Machine-learning estimates (not calculations)

Q: What does ML-r²SCAN give for crystalline Mo3VC4 on amorphous ZrO2 (remark: a learned potential made the glass; this method failed a lab check)?
A: The WF_eff is 4.22 eV.

Q: What does ML-r²SCAN+rVV10 give for KF(100) (Fm-3m) on a Ta4AlC3(0001) (P63/mmc) substrate (remark: this method failed a lab check)?
A: The work per unit area to separate the interface into two free surfaces is 0.78 J/m2.

Q: What does ML-DD-r²SCANH with spin-orbit coupling give for Ba5OTe4 (space group I4)?
A: The estimated bandgap is 2.88 eV.

Q: What does ML-r²SCAN+rVV10 give for amorphous Ca53Si47 oxide (remark: a learned potential made the glass)?
A: The ΔE_form is -3.22 eV/atom.

Q: What does ML-r²SCAN give for non-crystalline La19.4Si13.8Ta4.1O53.9N8.8 (remark: a learned potential made the glass)?
A: The energy of formation per atom is -3.11 eV/atom.

Q: What does ML-r²SCAN with HSE06 band edges give for a H interstitial defect in Sr2Gd2O5 (space group C2/m) (in the growth limit that most favours this defect) (remark: further charges may be stable)?
A: The defect formation energy with EF halfway between the VBM and CBM is 0.74 eV.

Q: What does ML-r²SCAN+rVV10 with HSE06 band edges give for InAs(100) (F-43m) on a Cu2MgSiS4(110) (Pmn21) substrate?
A: The VBO (film relative to the substrate) is 1.01 eV.

Task: estimate the ML-r²SCAN result for amorphous SiO2/HfO2 with an oxide layer of 75% Zr and 25% Li (remark: a learned potential made the glass; this method failed a lab check; the HfO2 is largely crystalline).
Answer: threshold voltage shift -0.362 V

Task: estimate the ML-r²SCAN result for Ca3Mo2N6 (space group Imm2).
Answer: static dielectric constant κ 16.8

Q: What does ML-r²SCAN give for amorphous HfO2 covered by largely disordered AuHf, with 7 O/nm² at the interface (remark: a learned potential made the glass)?
A: The work of separation with slabs frozen at the interface geometry is 4.24 J/m2.

Q: What does ML-r²SCAN+rVV10 give for Ba6GaI5 (space group C2/m)?
A: The bare plasma frequency ωpl is 2.55 eV.

Task: estimate the ML-r²SCAN+rVV10 with HSE06 band edges result for PaCl5(11-1) (C2/c) on a WSe2(0001) (P63/mmc) substrate.
Answer: VBO (film relative to the substrate) -3.17 eV

Task: estimate the ML-r²SCAN+rVV10 result for non-crystalline Al-O-H (35 at.% O and 22 at.% H, balance Al, 2.203 g/cc) (remark: a learned potential made the glass).
Answer: ΔE_form -2.23 eV/atom

Task: estimate the ML-r²SCAN+rVV10 result for non-crystalline hafnium tantalum lanthanum scandium oxide (Hf0.7Ta0.16La0.08Sc0.06O2.01) (remark: a learned potential made the glass).
Answer: elastic modulus 133 GPa

Q: What does ML-r²SCAN give for an amorphous SiO2–HfO2 dielectric stack incorporating a layer of Nb–Rb–O with cation fractions of 50% Nb and 50% Rb (remark: a learned potential made the glass; this method failed a lab check; the HfO2 is largely crystalline)?
A: The threshold voltage shift is -1.202 V.

Task: estimate the ML-HSE06 result for amorphous Sb11Si17Te72 (remark: a learned potential made the glass).
Answer: estimated band gap (tail states excluded) 1.45 eV